Learned estimates of DFT results for known or invented materials.

[an ML model of the study of adsorption in HSE06 (starting from r²SCAN's structures)] (10-1)-oriented Mo2S3 surface (No. 11): adsorption energy of H by HSE06 = 0.07 eV
[ML-RPBE] (110)-oriented Pt3Ca2S2 surface (No. 199): adsorption energy of OOH by RPBE = 2.69 eV
[ML-r²SCAN] (110)-oriented G-phase Ta6Ni16Si7 surface: adsorption energy of O by r2SCAN = -2.68 eV
[ML-RPBE] (0001)-oriented La4HfIn2Cu3Ag6 surface (No. 166): adsorption energy of S by RPBE = -2.55 eV
[ML-RPBE] (001)-oriented AlZn2O4 surface (No. 74): adsorption energy of OH by RPBE = 1.12 eV
[ML-r²SCAN] (11-28)-oriented NCo3 surface (No. 194): adsorption energy of NH3 by r2SCAN = -1.06 eV
[ML-RPBE] (010)-oriented Cs2Fr2ZrTe4 surface (No. 21): adsorption energy of H by RPBE = 1.19 eV
[an ML model of the study of adsorption in HSE06 (starting from r²SCAN's structures)] (112)-oriented V3NiC3 surface (No. 115): adsorption energy of H by HSE06 = -0.76 eV
[ML-RPBE] (105)-oriented Co3Ag4 surface (No. 139): adsorption energy of O by RPBE = 0.80 eV
[ML-r²SCAN] (310)-oriented V3Zn surface (No. 223): adsorption energy of H2O by r2SCAN = -1.04 eV
[ML-RPBE] (010)-oriented BaAc2O4 surface (No. 63): adsorption energy of H2O by RPBE = -0.57 eV
[ML-RPBE] (111)-oriented Co34Re12N11 surface (No. 65): adsorption energy of HCOO by RPBE = -1.53 eV